Neural-network predictions for known or invented materials:

ML-r2SCAN run on Ru3Pd deposited on a-ZrO2 (remark: a learned potential made the glass; this method failed a lab check) finished: effective workfunction Φ_eff = 4.53 eV
ML-r2SCAN and r2SCAN+rVV10 run on Al4LiAsSe5 (space group Pm) finished: static relative permittivity = 7.9
ML-r2SCAN with HSE06 band edges run on zircon-type HfSiO4, nitrogen atom occupying an oxygen lattice site (remark: further charges may be stable) finished: (0/−) thermodynamic transition level above the valence band edge = 2.59 eV
ML-r2SCAN run on Ru4LaSb12(111) (space group Im-3) finished: γ_surf = 1.02 J/m²
ML-r2SCAN with HSE06's shift run on amorphous silicon magnesium aluminum oxide (Mg/(Si+Mg+Al) = 0.38, Al/(Si+Mg+Al) = 0.17) (remark: a learned potential made the glass; this method failed a lab check) finished: predicted band gap energy by the Tauc method = 5.89 eV
ML-r2SCAN+rVV10 run on Y3CaK3Te7 (space group R3m), T = 300 K finished: κL (isotopically pure) = 2.33 W/mK
ML-HSE06 run on Np2CeNa3Te6 (space group C2/m) finished: predicted band gap Eg = 1.76 eV
ML-r2SCAN run on GaAu3Ca2Ge4 (space group P-4m2) finished: enthalpy of formation = -0.43 eV atom⁻¹
ML-r2SCAN+rVV10 with HSE06 band edges run on CdHgSe2 (space group P-4m2), mercury antisite on the cadmium site, at the defect's most favorable μ limit (remark: further charges may be stable) finished: formation energy ΔEf with the Fermi level at the center of the bandgap = 0.04 eV
ML-r2SCAN+rVV10 run on ML WSSe (Se side down) on a Cu3Au(111) electrode finished: Wad (unrelaxed) = 0.65 J/m²
ML-r2SCAN run on CuAgBaSe2 (space group Pnma) finished: mh = 0.74 m_0
ML-r2SCAN run on ReZr deposited on a-Al2O3, with 2 interfacial O atoms per nm² (remark: a learned potential made the glass) finished: W_sep (unrelaxed) = 3.26 J/m²
ML-r2SCAN run on Co3Ba deposited on a-HfO2, with 7 interfacial O atoms per nm² (remark: a learned potential made the glass; this method failed a lab check) finished: effective workfunction Φ_eff = 3.65 eV
ML-r2SCAN run on InBe2CuSe4(101) (space group Pmn2_1) finished: γ_surf = 0.41 J/m²
ML-HSE06 run on ScAgNa2Cl6 (space group R3) finished: predicted band gap Eg = 4.60 eV
ML-r2SCAN with hybrid band edges run on a-Tb0.7Hf0.3ON0.43–Ge interface (remark: a learned potential made the glass; this method failed a lab check; 4f levels left out) finished: CBO (Tb0.7Hf0.3O1N0.43 relative to Ge) = 1.99 eV